Within ML-r²SCAN, orthorhombic Ca$_2$In$_5$Si (No. 63) is found to have an interband ε$_2$ at 0.5 eV of 61.